| compound | symmetry | case | functional | remark | VBM depth below vacuum [eV] |
|---|---|---|---|---|---|
| (10-10) Na2N2H18B12 surface | P-3m1 | from the bulk band edges | ML-DFT-HSE06 | - | 7.54 |
| Sr3Al4O9 | P-1 | (-211) surface, from the bulk band edges | ML-DFT-r2SCAN | - | 5.96 |
| (20-21) GaFeNd3S7 surface | P63 | from the bulk band edges | ML-DFT-HSE06 | 4f levels left out | 5.62 |
| (110) Te3P4 surface | Fdd2 | from the bulk band edges | ML-DFT-HSE06 | - | 5.32 |
| (010) BiGaO4 surface | Cmmm | from the bulk band edges | ML-DFT-r2SCAN | - | 8.03 |
| BiVSiO6 | P-6c2 | (10-10) surface, from the bulk band edges | ML-DFT-r2SCAN | - | 7.12 |
| (301) InAlTeS surface | I212121 | from the bulk band edges | ML-DFT-HSE06 | - | 5.24 |
| Y2CrO6 | P1 | (11-1) surface, from the bulk band edges | ML-DFT-r2SCAN | - | 6.90 |
| (11-20) ZrZnN2 surface | P3m1 | from the bulk band edges | ML-DFT-HSE06 | - | 4.56 |
| (11-26) FeTlN2O6 surface | R3c | from the bulk band edges | ML-DFT-r2SCAN | - | 6.78 |
| Ba6CeO8 | Fm-3m | (111) surface, from the bulk band edges | ML-DFT-HSE06 | - | 3.09 |
| MgFe2(P2O7)2 | C2/m | (110) surface, from the bulk band edges | ML-DFT-HSE06 | - | 9.25 |
| Ba2Sn2S3 | C2/m | (310) surface, from the bulk band edges | ML-DFT-r2SCAN | - | 3.72 |
| (001) Be2Ge2AsP3 surface | C2 | from the bulk band edges | ML-DFT-HSE06 | - | 5.09 |
| (0001) gadolinium tantalate surface | P3 | from the bulk band edges | ML-DFT-r2SCAN | - | 7.39 |
| (11-3) IrMgY2O6 surface | P21/c | from the bulk band edges | ML-DFT-HSE06 | - | 5.63 |